{"formula": "AuPS4", "sg": "#2", "case": "Ho on the Au site (Ho_Au)", "xc": "ML-DD-RSH-CAM", "remark": "further charges may be stable; 4f levels left out", "E(0/-1) - E_VBM [eV]": 1.94}
{"formula": "calcium monosilicide/aluminum nitride (10-10) Schottky junction", "xc": "ML-DFT-r2SCAN", "interfacial energy per unit area (γ_int) [J/m^2]": 1.65}
{"formula": "Lu2Cd4Ag6Ge3Se6S10", "sg": "P-1", "xc": "ML-r2SCAN+rVV10", "estimated bandgap energy [eV]": 1.28}
{"formula": "Ba3GeS5", "sg": "#140", "case": "S self-interstitial (S_i)", "xc": "ML-DFT-HSE06", "remark": "further charges may be stable", "E(+1/0) - E_VBM [eV]": 0.40}
{"formula": "barium hexafluorostannate (10-10)/bismuth indate (010) heterostructure", "xc": "ML-r2SCAN+rVV10 with HSE06 band edges", "valence band offset ΔE_v (positive if lower in the substrate) [eV]": -4.19}
{"formula": "Li12Al3Ga16Sn12B3", "sg": "P-4m2", "xc": "ML-DFT-PBEsol", "K_0 [GPa]": 56}
{"formula": "V5Ge2 (vanadium germanide)", "sg": "#166", "case": "(01-18) surface", "xc": "ML-DFT-r2SCAN", "surface formation energy [J/m^2]": 2.21}
{"formula": "ZrAl2Ge", "sg": "P42/mmc", "case": "(111) surface", "xc": "ML-DFT-r2SCAN", "work function [eV]": 4.12}
{"formula": "K8CsV4Cr3H24(110) slab", "sg": "#221", "xc": "ML-r2SCAN+rVV10", "surface formation energy [J/m^2]": 0.70}
{"formula": "amorphous Al44Zr31Sc25 oxynitride with 23% N", "xc": "ML-r2SCAN+rVV10", "remark": "a learned potential made the glass", "mass density ρ_m [g cm⁻³]": 4.16}
{"formula": "Sr6Au2P3Cl", "sg": "#164", "xc": "ML-DFT-r2SCAN", "m_h* [m_e]": 3.7}
{"formula": "In3ScCr2O12 (indium scandium chromium oxide)", "sg": "#1", "xc": "ML-DFT-r2SCAN", "CBM effective mass [m_e]": 7.4}
{"formula": "interface of HgxMg1−xSe (x = 0.3125) with InAs1−xPx (x = 0.375) (substrate: InP(001))", "xc": "ML-HSE06+SOC", "remark": "this method failed a lab check", "valence band offset ΔE_v (positive if lower in the second layer) [eV]": -0.93}
{"formula": "La4OC3", "sg": "Pm-3m", "xc": "ML-DFT-r2SCAN", "ħω_p [eV]": 3.18}
{"formula": "amorphous Ta66H34 at 1.629 g/cm³", "xc": "ML-r2SCAN+rVV10", "remark": "a learned potential made the glass", "E_form [eV per atom]": -0.03}
{"formula": "platinum(110)/tin diselenide monolayer contact", "xc": "ML-r2SCAN+rVV10 with HSE06 band edges", "remark": "this method failed a lab check", "Schottky barrier Φ_n [eV]": 0.12}
{"formula": "SrCo2S2 (strontium cobalt sulfide)", "sg": "#141", "case": "single Co ↔ Sr site swap, charge: 0", "xc": "ML-r2SCAN+rVV10", "energy required to interchange two atoms on nearby lattice sites [eV]": 3.93}
{"formula": "Sc5Sb4Te", "sg": "Immm", "xc": "ML-r2SCAN+rVV10", "ħω_p [eV]": 3.06}
{"formula": "glassy WO3–SiO2–Al2O3 (69.8 mol% WO3, 24.3 mol% SiO2, 5.8 mol% Al2O3)", "xc": "ML-r2SCAN+rVV10", "remark": "a learned potential made the glass", "E_form [eV per atom]": -2.42}
{"formula": "amorphous Si25Ga8Se30Te37", "xc": "ML-DFT-HSE06", "remark": "a learned potential made the glass", "estimated energy gap excluding band tails [eV]": 2.02}
{"formula": "Zn2Cu3Ni15Ag2Pt3", "sg": "Cm", "xc": "ML-DFT-r2SCAN", "ħω_p [eV]": 4.28}
{"formula": "Fm-3m BaO(100) on Fm-3m Ar(100)", "xc": "ML-r2SCAN+rVV10", "remark": "this method failed a lab check", "work of separation [J/m^2]": 0.13}
{"formula": "PdZn on 4H-SiC(0001)", "xc": "ML-r2SCAN with HSE06 band edges", "remark": "this method failed a lab check", "Schottky barrier Φ_n [eV]": 1.66}
{"formula": "Ge2As2Te5(10-11) slab", "sg": "#164", "xc": "ML-r2SCAN+rVV10", "surface formation energy [J/m^2]": 0.35}
{"formula": "intermetallic Sc2Ni(101) slab", "sg": "#62", "xc": "ML-r2SCAN+rVV10", "work function [eV]": 3.32}
{"formula": "Ba3Nb2TeP6O26", "sg": "#12", "xc": "ML-DFT-r2SCAN", "CBM effective mass [m_e]": 5.3}
{"formula": "MgCoCrS4 (magnesium cobalt chromium sulfide)", "sg": "#74", "case": "(100) surface", "xc": "ML-DFT-r2SCAN", "surface formation energy [J/m^2]": 0.84}
{"formula": "intermetallic Ti8Ir7Al15", "sg": "#44", "xc": "ML-DFT-r2SCAN", "estimated bandgap energy [eV]": 0.00}
{"formula": "CsSbS2", "sg": "#2", "case": "neutral Cs vacancy defect (Vac_Cs), Cs-rich", "xc": "ML-r2SCAN+rVV10", "defect formation enthalpy ΔH_f [eV]": 3.98}
{"formula": "cubic diamond (carbon)", "case": "Mg substitutional (Mg_C)", "xc": "ML-DFT-HSE06", "remark": "further charges may be stable", "E(+1/0) - E_VBM [eV]": 1.26}
{"formula": "I4/mmm In(101) on Pnma BeAl2O4(100)", "xc": "ML-r2SCAN+rVV10 with HSE06 band edges", "remark": "this method failed a lab check", "Schottky barrier Φ_n [eV]": 4.54}
{"formula": "TiCu2Al/O-terminated diamond(100) Schottky junction", "xc": "ML-DFT-r2SCAN", "interfacial energy per unit area (γ_int) [J/m^2]": -4.33}